# Output of a DFT surrogate for known or invented materials

1. hexagonal CdS(11-20) on a trigonal Si3N4(10-10) substrate: ML-r2SCAN+rVV10 (remark: this method failed a lab check) work of separation per unit area 1.24 J/m2
2. Sr3GeO(010) on a TiO2(100) (P4_2/mnm) substrate: ML-r2SCAN+rVV10 (remark: this method failed a lab check) work of separation per unit area 1.51 J/m2